Machine-learning estimates for materials that may not exist (not calculations).

[ML-r2SCAN and r2SCAN+rVV10] PdO2 in C2/m: electronic permittivity = 10.9